Zr$_5$CuPb$_3$ (P6$_3$/mcm)
functional: ML-r²SCAN
remark: without LO-TO splitting
highest zone-center phonon: 229 cm-1

Er$_4$SiTe$_3$ (Cmmm), (201) face
functional: ML-r²SCAN
work function: 3.20 eV

BaBeInF$_7$ (C2/c), (Be_In + In_Be) defect complex, charge: 0
functional: ML-r²SCAN
energy to exchange two nearby atoms: 1.89 eV

Ca$_x$Pb$_{1-x}$HfO$_3$ (x = 0.5)–calcium stannate heterointerface on K$_{0.5}$Ag$_{0.5}$NbO$_3$(001)
functional: an ML model of a dielectric-dependent hybrid + SOC
remark: this method failed a lab check
electron barrier from the first layer into the second: -1.29 eV

Sc$_5$Se$_4$ (R3), (11-20) face
functional: ML-r2SCAN+rVV10
surface energy: 0.92 J/m2

tungsten trioxide (001) [P4/nmm] with a CuAu(001) [P4/mmm] overlayer
functional: ML-r2SCAN+rVV10
remark: this method failed a lab check
work of separation: 1.32 J/m²

BSbO$_4$ (P2$_1$/c), (12-1) face
functional: ML-r2SCAN+rVV10
surface energy: 1.03 J/m2

potassium magnesium fluoride (110) with a bismuth(0001) overlayer
functional: ML-r2SCAN+rVV10 with HSE06 band edges
electron barrier: 3.63 eV

FePdZn2 (P4/mmm)
functional: ML-r²SCAN
bulk modulus: 144 GPa

Sc$_5$Pt$_2$Sb (I4/mcm)
functional: ML-r²SCAN
shear modulus: 28.9 GPa

Y$_2$ScIn$_3$ (P4/mmm)
functional: ML-r²SCAN
predicted band gap: 0.00 eV

Au-doped Pt at 400 K
functional: ML-r²SCAN
free energy of segregation to grain boundaries: -0.19 eV

CoIn$_7$O$_{12}$ (P-1)
functional: ML-HSE
predicted band gap: 2.69 eV

CaAg/zinc oxide (0001) Schottky contact
functional: ML-r²SCAN
interface energy: -2.39 J/m²

amorphous Te$_{0.58}$S$_{0.21}$Sn$_{0.14}$Ga$_{0.07}$
functional: ML-r2SCAN+rVV10
remark: a learned potential made the glass
Young's modulus: 22.9 GPa

Ca8Sm3Ru3O19 (P21/m)
functional: ML-r2SCAN and HSE06
electronic permittivity: 4.75

gallium phosphate (01−12) with an yttrium(0001) overlayer
functional: ML-r2SCAN+rVV10
remark: this method failed a lab check
work of separation: 3.20 J/m²

Sr$_3$MnSn$_2$O$_9$ (P-3m1), T/K = 300
functional: ML-r2SCAN+U
isotopically pure lattice thermal conductivity: 4.7 W/(m K)

B$_2$O$_3$ (Ia-3), temperature: 300
functional: ML-r²SCAN
mean lattice thermal conductivity with one isotope of each element at 300 K by the Boltzmann equation in r2SCAN: 2.48 W/(m K)

InAl$_3$P$_4$ (P-43m), Au at the P position
functional: an ML model of the study of a defect (r2SCAN, against HSE06's band edges)
remark: further charges may be stable
defect's formation energy in mid-gap, under the growth that favours it: 2.41 eV

calcium molybdate (112) with a tin(100) overlayer
functional: ML-r2SCAN+rVV10 with HSE06 band edges
electron barrier: 0.67 eV

La$_2$Mn$_2$In (P4/mbm), (201) face
functional: ML-r²SCAN
work function: 3.15 eV

LaMgCoGa2 (P4/mmm)
functional: ML-r²SCAN
bulk modulus: 78 GPa

aluminum antimonide–In$_{0.25}$Al$_{0.375}$Ga$_{0.375}$As$_{0.0625}$Sb$_{0.9375}$ heterointerface on AlP$_{0.0625}$Sb$_{0.9375}$(001)
functional: ML-HSE06 + SOC
remark: this method failed a lab check
hole barrier from the first layer into the second: -0.33 eV